Estimates for ideal, clean interfaces

Al(111) on TaN-ended Ta2N(11−21) (ε-Fe2N structure)
functional: ML-predicted r2SCAN+rVV10
remark: this method has passed no lab check, and failed one on pairs that react
ideal work of separation: 3.1 J/m2